Rough figures, taken from calculations and perturbed at random

theta-Al2O3 (space group C2/m), N at an O site next to a missing Al atom; approximate HSE06 (remark: N_O–v_Al(-3) may not be converged; N_O–v_Al(-4) may not be converged; N_O–v_Al can rearrange into a lower defect); transition level above valence band (-3/-4): 3.84 eV
β-Ga2O3 (space group C2/m), Zn substituting for Ga paired with Be at a site normally held by Ga at nearest-neighbour distance; approximate HSE06 (remark: the host may rearrange around Be_Ga–Zn_Ga(+2); the host may rearrange around Be_Ga–Zn_Ga(+1)); E(+2/+1) − E_VBM: 0.45 eV
monoclinic HfO2, scandium replacing a hafnium atom; approximate HSE06 (remark: the host may rearrange around Sc_Hf(+1)); transition level for +1/0 relative to the VBM: 0.02 eV
alpha-quartz SiO2, complex of B substituting for Si and a C_O substitution; approximate HSE06; ε(+1/0) above the valence band maximum: 3.04 eV
cubic BN, C on B's site next to C on B's site; approximate HSE06; ε(+1/0) referenced to the valence band edge: 3.61 eV
m-ZrO2, Sr_Zr substitution beside germanium substituting for zirconium; approximate HSE06 (remark: the host may rearrange around Ge_Zr–Sr_Zr(+1); a lower state of Ge_Zr–Sr_Zr(+1) may be missing; the host may rearrange around Ge_Zr–Sr_Zr(0)); ε(+1/0) − E_V: 0.61 eV
HfZrO4 (space group Pc), nearest-neighbour pair of a single W atom replacing Hf and a vacancy left by a missing O atom, an ordered alloy; approximate HSE06; location of ε(+3/+2) above the valence band edge: 2.88 eV
InGaZnO4 (space group P2/m), vacant In site adjacent to Hf occupying one In site, an ordered alloy; approximate HSE06 (remark: the host may rearrange around Hf_In–v_In(+1); Hf_In–v_In can rearrange into a lower defect); position of the +1/-1 level above the VBM: 0.53 eV
wurtzite AlN (space group P63mc), C on N's site next to a vacancy of N; approximate HSE06; (0/-1) level measured from the valence band maximum: 4.93 eV
4H-SiC, Al at a site normally held by Si and one F atom in an interstitial position on neighbouring sites; approximate HSE06; 0/-2 thermodynamic level (from VBM): 2.08 eV
wurtzite GaN (space group P63mc), complex of Ge at a site normally held by Ga and C occupying one Ga site at nearest-neighbour separation; approximate HSE06 (remark: at or just beyond a band edge in HSE06); +1/0 level, VBM-referenced: 3.66 eV